{"formula": "Tm2O2(CN2)", "sg": "P-3m1", "case": "point defect C_i", "xc": "ML-HSE06", "remark": "further charges may be stable; 4f levels left out", "trap level Et − Ev (0/+1) [eV]": 2.54}
{"formula": "Sb2OSe2", "sg": "P4/nmm", "xc": "ML-HSE06", "predicted VBM–CBM gap [eV]": 0.17}
{"formula": "Ti12Nb3InC4", "sg": "P-62m", "xc": "ML-r²SCAN", "predicted VBM–CBM gap [eV]": 0.00}
{"formula": "Ba impurity in Pd at T = 750 K", "xc": "ML-r²SCAN", "free energy change per solute atom on segregation from the bulk to grain boundaries [eV]": -1.40}
{"formula": "La4Y2Si7Sn2Ir7", "sg": "R3m", "xc": "ML-r²SCAN", "ħω_p [eV]": 2.87}
{"formula": "BaCaCuS3", "sg": "Cmcm", "xc": "ML-HSE06", "predicted VBM–CBM gap [eV]": 0.00}
{"formula": "La6Co10Ge14Te3C3", "sg": "P1", "case": "(10-1) facet", "xc": "ML-r2SCAN+rVV10", "work function Φ [eV]": 3.85}
{"formula": "Ba9Te2SeO6", "sg": "Ama2", "xc": "ML-HSE06", "optical dielectric constant": 4.41}
{"formula": "Mn2TiO4", "sg": "Fd-3m", "case": "neutral point defect V_O, O-rich", "xc": "ML-r²SCAN", "E_f [eV]": 5.85}
{"formula": "Na4MoS2N2", "sg": "P-1", "xc": "ML-r²SCAN", "εs": 7.4}
{"formula": "NbCo2Ga on AlGaAs2(110)", "xc": "ML-r2SCAN with HSE06 band edges", "remark": "this method failed a lab check", "φBn [eV]": 0.74}
{"formula": "Y6WO12 (10-11) (R-3)/MoO3 (100) (Pnma)", "xc": "ML-r2SCAN+rVV10 with HSE06 band edges", "VBO (film − the substrate) [eV]": 1.84}
{"formula": "Ac3GeN4F", "sg": "Pnma", "case": "(100) facet, from the bulk band edges", "xc": "ML-HSE06", "VBM depth below vacuum [eV]": 4.32}
{"formula": "amorphous C78H22 at 2.428 g/cm³", "xc": "ML-r2SCAN+rVV10", "remark": "a learned potential made the glass", "modulus of elasticity [GPa]": 346}
{"formula": "Li2Ca3TlI3Br2F4", "sg": "Cm", "xc": "ML-r2SCAN+rVV10", "hole effective mass mh* [m_e]": 1.64}
{"formula": "Fm-3m CaO(100) on Pbam Bi2Al4O9(010), fit 2", "xc": "ML-r2SCAN+rVV10 with HSE06 band edges", "VBO (film − the substrate) [eV]": 0.83}
{"formula": "a-Ta0.81W0.12B0.05P0.02", "xc": "ML-r²SCAN", "remark": "a learned potential made the glass; the modulus is about 15% above a fully relaxed glass's", "modulus of elasticity [GPa]": 161}
{"formula": "Fm-3m Ag(100) on P42/mmc PtS(101)", "xc": "ML-r2SCAN+rVV10 with HSE06 band edges", "remark": "this method failed a lab check", "φBn [eV]": 0.77}
{"formula": "CsBr (110) (Pm-3m)/GaSb (110) (F-43m), fit 2", "xc": "ML-r2SCAN+rVV10 with HSE06 band edges", "VBO (film − the substrate) [eV]": -2.82}
{"formula": "amorphous As25Sn10Te65", "xc": "ML-r²SCAN", "remark": "a learned potential made the glass", "εs": 33.3}
{"formula": "Au (001)/NiSi (011) (MnP type)", "xc": "ML-r2SCAN+rVV10", "remark": "this method failed a lab check", "reversible work per unit area to separate the interface into two free surfaces [J/m^2]": 2.66}
{"formula": "crystalline Zr3Ta/amorphous ZrO2 gate stack", "xc": "ML-r²SCAN", "remark": "a learned potential made the glass; this method failed a lab check", "effective gate work function φm,eff [eV]": 3.61}
{"formula": "TiTcO4", "sg": "C2/m", "xc": "ML-r²SCAN", "modulus of rigidity (G) [GPa]": 92}
{"formula": "P5SiSb4", "sg": "P4/m", "case": "(121) facet", "xc": "ML-r²SCAN", "work function Φ [eV]": 4.56}
{"formula": "La2Hf4Hg2PtN", "sg": "P-6m2", "xc": "ML-r²SCAN", "ħω_p [eV]": 2.58}
{"formula": "Cd3Ru/amorphous ZrO2 gate stack", "xc": "ML-r²SCAN", "remark": "a learned potential made the glass", "unrelaxed Wad [J/m^2]": 0.59}
{"formula": "LiMg3Ti7SiO16", "sg": "P1", "case": "(-111) facet", "xc": "ML-r2SCAN+U+rVV10", "VBM depth below vacuum [eV]": 3.62}
{"formula": "Zn3YP3", "sg": "Pnma", "case": "point defect Mg_Y", "xc": "ML-r2SCAN with HSE06 band edges", "remark": "further charges may be stable", "acceptor ionization energy (−1/0) [eV]": 0.01}
{"formula": "PbMnGeO5", "sg": "Pbam", "case": "migration of the Ge vacancy, ion charge: 3, path: the easiest", "xc": "ML-r2SCAN on a learned potential's paths", "activation energy for migration [eV]": 1.98}
{"formula": "YIr2 on ZnSe (001)", "xc": "ML-r2SCAN with HSE06 band edges", "remark": "this method failed a lab check", "φBn [eV]": 0.71}
{"formula": "Bi2Te3", "sg": "C2/m", "case": "point defect Na_i", "xc": "an ML model of the study of a defect (r2SCAN+rVV10, against HSE06's band edges)", "remark": "further charges may be stable", "formation energy of the defect with the Fermi level at mid-gap, under growth conditions that favour it [eV]": 0.29}
{"formula": "CuAl2 (211) (I4/mcm)/SiC (110) (F-43m)", "xc": "ML-r2SCAN+rVV10 with HSE06 band edges", "remark": "this method failed a lab check", "φBn [eV]": 0.60}